Machine-learning estimates, not calculations

## wurtzite aluminium nitride, V_Al-Sn_Al complex
surrogate hybrid DFT (HSE06) results
association energy (positive = bound) for n-type limit, EF = Ec: -0.3 eV

## rhombohedral lanthanum aluminum oxide, vanadium interstitial adjacent to a germanium atom occupying a lanthanum lattice site
estimated hybrid DFT (HSE06) results
association energy (positive = bound) for Ge_La′ + vanadium_i^• -> (Ge_La-vanadium_i)^×: 2.04 eV

## HfZrO4 (Pc), Ba on Hf's site next to Sr on Hf's site, an ordered alloy
surrogate hybrid DFT (HSE06) results
association energy (positive = bound) for Ba_Hf^• + Sr_Hf^× -> (Ba_Hf-Sr_Hf)^•: 0.89 eV

## alpha-quartz SiO2 (P3221), Te on O's site next to interstitial F
ML-predicted hybrid DFT (HSE06) results
association energy (positive = bound) for neutral defects: 2.44 eV